# Output of a DFT surrogate for known or invented materials (not first-principles results)

La2SiO5(010) with a Nb(110) overlayer by ML-r2SCAN+rVV10 with HSE06 band edges (remark: this method failed a lab check) => n-type barrier height 1.84 eV
Ti5NbGa3 in I4/mmm, tetragonal by ML-r2SCAN meta-GGA => heat of formation -0.42 eV/atom
La5SiSb3 in P63/mcm, (21-32) surface by ML-r2SCAN meta-GGA => workfunction 3.02 eV
(11-2) Sc19Ti3Al19Cu2Ru surface in Cm, monoclinic by ML-r2SCAN meta-GGA => meta-GGA (r2SCAN) adsorption energy for *H -1.25 eV
niobium iron antimonide (NbFeSb) in F-43m, cubic by ML-r2SCAN+rVV10 => heat of formation -0.25 eV/atom
NbNi5Zn2 in I4/mmm, tetragonal by ML-r2SCAN meta-GGA => heat of formation -0.23 eV/atom
amorphous ZrO2 with a TiHf metal gate by ML-r2SCAN meta-GGA (remark: a learned potential made the glass; this method failed a lab check) => effective metal work function 3.73 eV
amorphous Al2O3 with a crystalline Lu metal gate by ML-r2SCAN meta-GGA (remark: a learned potential made the glass) => unrelaxed Wad 4.83 J/m^2